# Values estimated by a neural network for materials that may not exist (not simulated directly)

According to an ML model of a learned potential, a-Se38Sb37Te15Ge10 has a density (d) of 5.32 g cm⁻³.
According to an ML model of a learned potential, a-MgO–Al2O3–SiO2 (56.1 mol% MgO, 27.4 mol% Al2O3, 16.6 mol% SiO2) has a density (d) of 2.81 g cm⁻³.
According to an ML model of a learned potential, amorphous Ge39As7S54 has a density (d) of 3.30 g cm⁻³.
At the ML model of a learned potential level, amorphous S37Se63 shows a density (d) of 3.33 g cm⁻³.
At the ML model of a learned potential level, a-Si0.52Ta0.48O1.95N0.19 shows a density (d) of 4.60 g cm⁻³.
According to an ML model of a learned potential, a-Te32As22Si21Se14Ga11 has a density (d) of 4.42 g cm⁻³.
According to an ML model of a learned potential, amorphous Sb74Sc26 oxide has a density (d) of 4.31 g cm⁻³.
According to an ML model of a learned potential, a-Ge0.76Sc0.13La0.11O1.37N0.34 has a density (d) of 4.23 g cm⁻³.
According to an ML model of a learned potential, a-Si0.53Y0.4Ti0.07O0.9N0.6 has a density (d) of 3.93 g cm⁻³.
According to an ML model of a learned potential, a-Al2O3-SiO2 (molar ratio 65.3:34.7) has a density (d) of 2.78 g cm⁻³.
According to an ML model of a learned potential, a-Si0.68Y0.26Mg0.06ON0.54 has a density (d) of 3.43 g cm⁻³.
At the ML model of a learned potential level, a-Te66Sb24Se10 shows a density (d) of 5.92 g cm⁻³.
According to an ML model of a learned potential, a-Ge0.61Ti0.39O1.11N0.6 has a density (d) of 4.12 g cm⁻³.
According to an ML model of a learned potential, a-Te48As33Sb11Si8 has a density (d) of 5.22 g cm⁻³.
At the ML model of a learned potential level, amorphous Te34S47Ge19 shows a density (d) of 3.80 g cm⁻³.
At the ML model of a learned potential level, a-Se32As26Ga20Ca12S10 shows a density (d) of 4.24 g cm⁻³.
At the ML model of a learned potential level, a-S51As38Sb11 shows a density (d) of 3.45 g cm⁻³.
According to an ML model of a learned potential, amorphous Ge21Lu30Se42Te7 has a density (d) of 5.23 g cm⁻³.
According to an ML model of a learned potential, a-Si0.65Sr0.24Ti0.11O1.51N0.17 has a density (d) of 3.04 g cm⁻³.
According to an ML model of a learned potential, a-Y2O3–SiO2–Ta2O5 (35.9 mol% Y2O3, 47.3 mol% SiO2, 16.8 mol% Ta2O5) has a density (d) of 5.07 g cm⁻³.
At the ML model of a learned potential level, a-Te39Ge27Si19As15 shows a density (d) of 4.75 g cm⁻³.
According to an ML model of a learned potential, a-Al2O3-SiO2-La2O3 (molar ratio 63.9:31.9:4.2) has a density (d) of 3.03 g cm⁻³.
At the ML model of a learned potential level, amorphous Sb78Al12Ta10 oxide shows a density (d) of 4.58 g cm⁻³.
According to an ML model of a learned potential, amorphous Al85Y15 oxide has a density (d) of 3.35 g cm⁻³.
According to an ML model of a learned potential, amorphous La41Si29Al20Ta10 oxide has a density (d) of 4.92 g cm⁻³.
According to an ML model of a learned potential, non-crystalline AlSiSrON (29.2 at.% Al, 10.6 at.% Si, 2.5 at.% Sr, 38.1 at.% O and 19.6 at.% N) has a density (d) of 3.04 g cm⁻³.
According to an ML model of a learned potential, amorphous Ta42Si36Mg13Ti9 oxynitride with 31% N has a density (d) of 5.27 g cm⁻³.
According to an ML model of a learned potential, a-Si0.73Ta0.27O1.74N0.26 has a density (d) of 3.69 g cm⁻³.
According to an ML model of a learned potential, a-Si0.58Y0.37Ti0.05O1.63N0.12 has a density (d) of 3.50 g cm⁻³.
According to an ML model of a learned potential, a-Si0.56Ta0.44O1.33N0.6 has a density (d) of 4.91 g cm⁻³.
At the ML model of a learned potential level, amorphous Bi27Ge17S56 shows a density (d) of 4.04 g cm⁻³.
At the ML model of a learned potential level, amorphous Al74Mg26 oxide shows a density (d) of 2.88 g cm⁻³.